Surrogate-model predictions

Formula, Functional, Remark, W_sep [J/m^2]
hexagonal Co(0001)/orthorhombic Nb₂B₃(111) interface, ML-r2SCAN+rVV10, -, 3.88
CrB-type NiB(111)/monoclinic CuAl(10-1) interface, ML-r2SCAN+rVV10, -, 2.62
fcc Ac(111)/tetragonal FePt(001) interface, ML-r2SCAN+rVV10, -, 3.24
body-centered tetragonal In(101)/corundum-type Mg₄Nb₂O₉(0001) interface, ML-r2SCAN+rVV10, this method failed a lab check: work of separation, 0.61
hexagonal Hf₅Si₃(0001)/cubic GaAs(111)B interface, ML-r2SCAN+rVV10, this method failed a lab check: work of separation, 2.98
Sr(001)–MoO₂(−101) interface, ML-r2SCAN+rVV10, "this method has passed no lab check, and failed one on pairs that react", 2.18
fcc Ni(100)/PbFCl-type BaHCl(101) interface, ML-r2SCAN+rVV10, this method failed a lab check: work of separation, 1.19
tetragonal BaMoO₄(112)/scheelite-type SrZnF₄(001) interface, ML-r2SCAN+rVV10, -, 0.83